{"compound": "BeCdSi2N4", "space_group": "I-4", "system": "temperature: 300", "method": "ML-r²SCAN", "isotopically pure average lattice thermal conductivity at 300 K (r2SCAN, BTE) [W m-1 K-1]": 29}
{"compound": "Ba4Bi3CuO12", "space_group": "Cc", "system": "at a temperature of 300 K", "method": "ML-r²SCAN+U", "κL (isotopically pure) [W m-1 K-1]": 1.3}
{"compound": "Ba2YNa5Te6", "space_group": "C2/m", "system": "at a temperature of 300 K", "method": "ML-r²SCAN", "κL (isotopically pure) [W m-1 K-1]": 1.4}
{"compound": "Al2Si2Hg3Se3S6", "space_group": "C2/m", "system": "temperature: 300", "method": "ML-r²SCAN+rVV10", "isotopically pure average lattice thermal conductivity at 300 K (r2SCAN, BTE) [W m-1 K-1]": 0.9}
{"compound": "TaFeTe3As3", "space_group": "R3", "system": "at 300 K", "method": "ML-r²SCAN", "κL (isotopically pure) [W m-1 K-1]": 5}
{"compound": "NpZnSiAg2O7", "space_group": "P-1", "system": "at 300 K", "method": "ML-r²SCAN", "κL (isotopically pure) [W m-1 K-1]": 1.3}
{"compound": "Rb3BiS3", "space_group": "P2_1/c", "method": "ML-r²SCAN+rVV10", "isotopically pure average lattice thermal conductivity at 300 K (r2SCAN, BTE) [W m-1 K-1]": 0.4}
{"compound": "Rb3PtBr3Cl4", "space_group": "R3c", "system": "at a temperature of 300 K", "method": "ML-r²SCAN+rVV10", "κL (isotopically pure) [W m-1 K-1]": 0.4}
{"compound": "Ba9Sn3I2Br4", "space_group": "Cc", "method": "ML-r²SCAN+rVV10", "isotopically pure average lattice thermal conductivity at 300 K (r2SCAN, BTE) [W m-1 K-1]": 0.5}
{"compound": "Sc5V3Cr2Co4O19", "space_group": "I-42m", "system": "at 300 K", "method": "ML-r²SCAN", "κL (isotopically pure) [W m-1 K-1]": 6}
{"compound": "MgZn4S5", "space_group": "I-4m2", "system": "at a temperature of 300 K", "method": "ML-r²SCAN+rVV10", "κL (isotopically pure) [W m-1 K-1]": 20}
{"compound": "Ca3Hf2O7", "space_group": "P2_1/c", "system": "at a temperature of 300 K", "method": "ML-r²SCAN", "κL (isotopically pure) [W m-1 K-1]": 3}